Estimates from a network trained on simulations for materials that may not exist (not simulated directly):

At the ML-HSE06 + SOC level, the CdSSe (Se fraction 0.4375)/GaSb heterojunction (substrate: InP(001)) (remark: this method failed a lab check) shows an electron barrier from the first layer into the second of 0.85 eV. At the ML-HSE06 + SOC level, GaAs/In0.125Al0.875As0.6875Sb0.3125 on GaAs(001) (remark: this method failed a lab check) shows an electron barrier from the first layer into the second of 0.06 eV.